Rough figures, taken from calculations and perturbed at random

Si-I, Cr–Ga defect pair (Cr_i–Ga_Si) by approximate HSE → pairing energy for EF at midgap (positive = bound) 0.68 eV
alpha-quartz SiO2 (P3221), H–B defect pair (H_i–B_Si) by approximate HSE → pairing energy for neutral pair from neutral constituents (positive = bound) 5.84 eV
2H-MoS2 (P63/mmc), N on S's site next to a vacancy of Mo by approximate HSE (remark: N_S–v_Mo can rearrange into a lower defect) → pairing energy for N_S^0 + V_Mo^0 ⇌ (N_S–V_Mo)^0 (positive = bound) 0.72 eV
zinc-blende AlAs, H–vacancy defect pair (H_i–V_As) by approximate HSE → pairing energy for EF at the CBM (positive = bound) 0.26 eV
InGaZnO4 (P2/m), F–Al defect pair (F_i–Al_Ga), chemically ordered alloy by approximate HSE (remark: Al_Ga–F_i can rearrange into a lower defect; F_i can rearrange into a lower defect) → pairing energy for EF at midgap (positive = bound) 0 eV
wurtzite BeO (P63mc), vacancy–F defect pair (V_O–F_O) by approximate HSE → pairing energy for F_O^-1 + V_O^0 ⇌ (F_O–V_O)^-1 (positive = bound) 1.37 eV
baddeleyite (ZrO2), H–vacancy defect pair (H_i–V_O) by approximate HSE (remark: the atom fills the vacancy) → pairing energy for V_O^0 + H_i^+1 ⇌ (V_O–H_i)^+1 (positive = bound) 2.89 eV
wurtzite AlN (P63mc), vacancy–Ca defect pair (V_Al–Ca_Al) by approximate HSE (remark: the host may rearrange around Ca_Al–v_Al(0); Ca_Al–v_Al can rearrange into a lower defect; v_Al can rearrange into a lower defect) → pairing energy for Ca_Al^0 + V_Al^0 ⇌ (Ca_Al–V_Al)^0 (positive = bound) 1.53 eV
tetragonal SrTiO3 (I4/mcm), vacancy–vacancy defect pair (V_Ti–V_O) by approximate HSE (remark: sensitive to the host's soft mode; the perfect host can distort, which the reference lacks; v_Ti can rearrange into a lower defect) → pairing energy for EF at the CBM (positive = bound) 1.38 eV
4H-SiC, Si vacancy adjacent to a vanadium-for-Si substitution by approximate HSE (remark: vanadium_Si–v_Si(-4) may not be converged; vanadium_Si–v_Si can rearrange into a lower defect; v_Si can rearrange into a lower defect) → pairing energy for vanadium_Si^-1 + V_Si^-3 ⇌ (vanadium_Si–V_Si)^-4 (positive = bound) -0.23 eV
monoclinic Ga2O3, N–Fe defect pair (N_O–Fe_Ga) by approximate HSE → pairing energy for Fe_Ga^0 + N_O^0 ⇌ (Fe_Ga–N_O)^0 (positive = bound) 0.14 eV
diamond (C), Al–Al defect pair (Al_C–Al_C) by approximate HSE → pairing energy for Al_C^-1 + Al_C^0 ⇌ (Al_C–Al_C)^-1 (positive = bound) -0.17 eV